These calculated values have been blurred a little, so none is exact

monoclinic HfO2, Y substituting for Hf beside a S atom occupying an O site by approximate HSE06 (remark: a level of S_O–Y_Hf may be missing) => binding energy (positive if they attract) (between neutral defects) 2.03 eV